La2Pd4Pt [C2/m] | ML-DFT-r2SCAN | imaginary part of the interband dielectric function at 5 eV: 8.8
LaCo4B [F-43m] | ML-DFT-r2SCAN | imaginary part of the interband dielectric function at 5 eV: 8.6
YNbPd2Se5 [P4] | ML-r²SCAN+rVV10 | imaginary part of the interband dielectric function at 5 eV: 7.57
Sr4CuAuN2 [Amm2] | ML-DFT-r2SCAN | imaginary part of the interband dielectric function at 5 eV: 3.29